Machine-learning estimates, not calculations

Calculations on cubic YMg(110) grown on cubic magnesium silicide (111) with ML-predicted r²SCAN+rVV10 (remark: this method failed a lab check: work of separation) yield a work of separation (WoS) of 1.3 J/m².
Calculations on tetragonal dititanium nitride (110) grown on cubic Nb₃Pt(111) with ML-predicted r²SCAN+rVV10 yield a work of separation (WoS) of 4.6 J/m².
With ML-predicted r²SCAN+rVV10, we obtain for cubic lanthanum(110) grown on rhombohedral NaInSe₂(01-12) (remark: this method failed a lab check: work of separation) a work of separation (WoS) of 2.5 J/m².
With ML-predicted r²SCAN+rVV10, we obtain for tetragonal Zr₅Te₄(100) grown on tetragonal tungsten disilicide (110) a work of separation (WoS) of 1.2 J/m².
Calculations on hexagonal Ti₃Se₄(10-10) grown on polar orthorhombic zirconia(110) with ML-predicted r²SCAN+rVV10 (remark: this method failed a lab check: work of separation) yield a work of separation (WoS) of 1.9 J/m².
Calculations on hexagonal niobium gallium carbide (0001) grown on cubic silver bromide (100) with ML-predicted r²SCAN+rVV10 (remark: this method failed a lab check: work of separation) yield a work of separation (WoS) of 2.2 J/m².
With ML-predicted r²SCAN+rVV10, we obtain for D0a Cu₃Al(021) grown on hexagonal rhenium(10-11) a work of separation (WoS) of 4.3 J/m².
With ML-predicted r²SCAN+rVV10, we obtain for rhombohedral Pt₃Te₄(0001) grown on hexagonal yttrium disilicide (11-20) a work of separation (WoS) of 0.8 J/m².